Surrogate-model predictions

crystal; space group; system; functional; migration barrier [eV]
wurtzite BeO; P6₃mc; Au diffusing interstitially, neutral; ML-r2SCAN meta-GGA; 0.85
3C-SiC; F4̄3m; C-vacancy-assisted migration of C-site I, neutral; estimated HSE06 hybrid DFT; 5.12
rutile GeO₂; P4₂/mnm; Co diffusing interstitially, neutral; ML-r2SCAN meta-GGA; 0.36
fluorite-type CaF₂; Fm3̄m; vanadium diffusing interstitially, +2 charge state; surrogate r2SCAN meta-GGA; 2.35
rhombohedral YOF; R3̄m; Si diffusing interstitially, +4 charge state; surrogate r2SCAN meta-GGA; 2.18
GaP; F-43m; Pt migration by the interstitial mechanism, zinc-blende, charge +1; ML-estimated HSE06 hybrid DFT; 0.54
zinc-blende GaAs; F4̄3m; S diffusing interstitially, -2 charge state; estimated HSE06 hybrid DFT; 1.09
wurtzite ZnO; P6₃mc; Si diffusing interstitially, neutral; ML-r2SCAN meta-GGA; 0.96
zinc-blende ZnS; F4̄3m; As diffusing interstitially, +1 charge state; ML-HSE06 hybrid DFT; 0.74
α-quartz SiO₂; P3₂21; Ga diffusing interstitially, +1 charge state; surrogate HSE06 hybrid DFT; 0.24
polar orthorhombic HfO₂; Pca2₁; Se diffusing interstitially, -2 charge state; estimated HSE06 hybrid DFT; 1.12
AlN; P63mc; Li migration by the vacancy mechanism, wurtzite, on Al's site, paired with a vacancy of Al, charge -5; ML-estimated r2SCAN meta-GGA; 2.17
bulk 2H-MoS₂; P6₃/mmc; Ni diffusing interstitially, +1 charge state; estimated r2SCAN meta-GGA; 0.74
rock-salt TiN; Fm3̄m; Ti-vacancy-assisted migration of Ti-site S; surrogate r2SCAN meta-GGA; 3.66
tetragonal SnO; P4/nmm; Ta diffusing interstitially, +5 charge state; ML-estimated r2SCAN meta-GGA; 1.37
zinc-blende GaSb; F4̄3m; Ti diffusing interstitially, +1 charge state; surrogate HSE06 hybrid DFT; 1.37